Surrogate-model predictions

compound  space group  system  functional  remark  result
β-Ga2O3  C2/m  Ag on Ga's site next to a vacancy of O  ML-predicted DFT-HSE06  -  pair binding energy (> 0 is attractive) for neutral pair from neutral constituents 4.73 eV
zincblende AlAs  -  W_Al–V_As  ML-DFT-HSE06  -  pair binding energy (> 0 is attractive) for W_Al⁺ + V_As⁺ -> (W_Al–V_As)²⁺ 0.97 eV
GaAs  F-43m  O migration by the vacancy mechanism, zinc-blende, on As's site, paired with a vacancy of As, charge +2  estimated DFT-HSE06  -  migration barrier 2.42 eV
zircon-type ZrSiO₄  -  Sbᵢ migration, 3+ charge state  surrogate DFT-HSE06  -  migration barrier 1.48 eV
tetragonal SrTiO₃  I4/mcm  N_O–V_Sr  ML-estimated DFT-HSE06  -  pair binding energy (> 0 is attractive) for neutral pair from neutral constituents 2.63 eV
garnet Y₃Al₅O₁₂  -  Cᵢ migration, 4+ charge state  estimated DFT-r2SCAN  -  migration barrier 1.46 eV
zircon-type HfSiO₄  -  P_Si–Feᵢ  ML-predicted DFT-HSE06  shallow levels aren't counted  charge-state transition level (3-/4-) referenced to the VBM 6.78 eV
GeO2  P3121  Ag migration by the interstitial mechanism, α-quartz, charge +2  ML-estimated DFT-HSE06  -  migration barrier 0.22 eV
monoclinic ZrO₂  P2₁/c  Sr_Zr–V_Zr  surrogate DFT-HSE06  shallow levels aren't counted  charge-state transition level (4-/6-) referenced to the VBM 2.79 eV
monoclinic HfO₂  P2₁/c  Ti_Hf–Coᵢ  ML-DFT-HSE06  -  pair binding energy (> 0 is attractive) for Ti_Hf⁻ + Coᵢ⁰ -> (Ti_Hf–Coᵢ)⁻ 0.48 eV
wurtzite AlN  -  Fe_Al–In_Al  ML-estimated DFT-HSE06  -  pair binding energy (> 0 is attractive) for Fe_Al⁰ + In_Al⁰ -> (Fe_Al–In_Al)⁰ 0.01 eV
α-quartz SiO₂  -  Al_Si–N_O  ML-estimated DFT-HSE06  shallow levels aren't counted  charge-state transition level (2+/+) referenced to the VBM 0.9 eV
zincblende ZnSe  -  Sr_Zn–V_Zn  surrogate DFT-HSE06  -  pair binding energy (> 0 is attractive) for Fermi level at the valence band maximum 0.6 eV
h-BN  -  Ga_B–La_B  ML-DFT-HSE06  shallow levels aren't counted  charge-state transition level (2+/+) under the CBM 4.96 eV
CaF2  Fm-3m  P on F's site next to Zn on Ca's site  estimated DFT-HSE06  -  pair binding energy (> 0 is attractive) for Fermi level in the middle of the gap 1.7 eV
wurtzite ZnO  -  Asᵢ migration, 1+ charge state  ML-estimated DFT-r2SCAN  -  migration barrier 0.72 eV